Values estimated by a neural network for materials that may not exist (not calculations):

We ran ML-r2SCAN meta-GGA on orthorhombic BaSrLaBiO₆ (P222, no. 16) and found that its elastic stiffness constant C44 is 49.9 GPa. When Nb4TaC5 (I4/m) is calculated with ML-r2SCAN meta-GGA, the elastic stiffness constant C44 is 186.6 GPa. We ran ML-r2SCAN meta-GGA on cubic BiGeO (P2₁3, no. 198) and found that its elastic stiffness constant C44 is 15.5 GPa. We ran ML-r2SCAN meta-GGA on tetragonal La₃AgAs (I4̄m2, no. 119) and found that its elastic stiffness constant C44 is 16.0 GPa.